Note: every value here is a machine-learned estimate of the named method's result; none was calculated or measured. Some random noise has been added.

The surrogate DFT (r2SCAN) data give the segregation energy per dopant atom for NiB on Ge(110) with the Al-on-Ge substitution at the interface (remark: an idealized interface) as -0.7 eV.
We report the surrogate DFT (r2SCAN) interfacial segregation energy (energy at the preferred interface site, taking the semiconductor interior as zero) for S on the Ge sublattice at the Ge(110) face beneath a layer of Ag (remark: an idealized interface) as -1.9 eV.
In the surrogate DFT (r2SCAN) description of Be occupying one Si site in the interfacial region of Li (bcc)/SiGe(110) (remark: an idealized interface), the segregation energy (dopant energy at the best interface site minus that inside the semiconductor) is -1.0 eV.
The surrogate DFT (r2SCAN) data give the best-site segregation energy for B at a site normally held by Si at the plane of contact between AuZn (relaxed from COD 1510322) and Si(110) (remark: an idealized interface) as -0.39 eV.
At the surrogate DFT (r2SCAN) level, the dopant segregation energy for the Ta₂Ni/Si(111) heterointerface hosting a single Al atom replacing Si (remark: an idealized interface) is -1.0 eV.
According to surrogate DFT (r2SCAN), the bulk-to-interface segregation energy for an interstitial S atom placed at the Nb₆C₅ (relaxed from COD 1536531)-on-Si(111) interface (remark: an idealized interface) equals about -3.39 eV.
For reference, the surrogate DFT (r2SCAN) interfacial dopant segregation energy for an interstitial Ta atom at the interface of Co (hcp) on Si(001) (remark: an idealized interface) is -2.7 eV.
